Q: What does ML-r²SCAN give for MgIn2Al (R-3m)?
A: The predicted bandgap energy is 0.00 eV.

Task: estimate the ML-r2SCAN+rVV10 result for AgHgSeBr(001) surface (No. 51).
Answer: ionization potential 6.04 eV

Task: estimate the ML-RPBE result for MgAlSi(010) surface (No. 62).
Answer: DFT (RPBE) adsorption energy for O* -1.72 eV

Task: estimate the ML-r2SCAN+rVV10 with HSE06 band edges result for Os(0001) deposited on CaF2(110) (fluorite type).
Answer: Schottky barrier Φ_n 4.57 eV